Machine-learning estimates, not calculations

An extra, interstitial C atom beside an O atom occupying a C site in cubic diamond (C) was studied in ML-HSE06, where its binding energy associated with O_C(0) + C_i(0) → O_C–C_i(0) equals 5.34 eV.

The Ge_Zr-Mg_Hf pair in Hf0.5Zr0.5O2 in hafnia's polar orthorhombic form, with Hf and Zr in alternate (001) planes was studied in estimated HSE06, where its pair binding energy at total charge -2 equals 0.27 eV.

An extra, interstitial O atom beside Sr at a Si site in β-Si3N4 [P63/m] was studied in ML-predicted HSE06, where its stabilization energy of the pair in Sr_Si(+1) + O_i(+1) → Sr_Si–O_i(+2) equals 1.83 eV.

Pd at a site normally held by Si in the first coordination shell of an extra Cl atom between lattice sites in diamond cubic Si [Fd-3m] was studied in estimated HSE06, where its complex binding energy for total charge +1 equals 0.98 eV.

Within ML-HSE06, the Hf_Ga-N_Ga complex in wurtzite GaN is found to have a binding energy (positive if they attract) (Hf_Ga(+1) + N_Ga(+2) → Hf_Ga–N_Ga(+3)) of -0.57 eV.

Within estimated HSE06, Si substituting for Hf paired with C on the O sublattice at nearest-neighbour distance in HfSiO4 [I41/amd] is found to have a pair binding energy at total charge 0 of 2.01 eV.

The nearest-neighbour configuration of a vacancy on the Ge sublattice and a single K atom replacing Ge in rutile GeO2 [P42/mnm] was studied in surrogate HSE06, where its binding energy for E_F pinned at the conduction band's bottom equals -2.5 eV.

Within estimated HSE06, the 1NN complex of substitutional Cl on the C site with Sb on the C sublattice in 4H-SiC is found to have an energy lowering upon pairing, Cl_C(0) + Sb_C(+1) → Cl_C–Sb_C(+1) of 0.08 eV.

Ti on Sn's site next to interstitial Mn in rutile SnO2 was studied in ML-estimated HSE06, where its complex binding energy with E_F at the conduction band's bottom equals 0.36 eV.

A vacancy left by a missing B atom immediately neighbouring a single Zn atom replacing B in cubic BN was studied in ML-HSE06, where its binding energy of the neutral pair equals 1.66 eV.

F in place of one As atom next to a Cu interstitial in zinc-blende AlAs was studied in ML-estimated HSE06, where its energy lowering upon pairing, F_As(0) + Cu_i(+1) → F_As–Cu_i(+1) equals 0.87 eV.

The Na_i defect and O at a site normally held by N side by side in wurtzite AlN was studied in ML-predicted HSE06, where its binding energy with pair and constituents neutral equals 2.01 eV.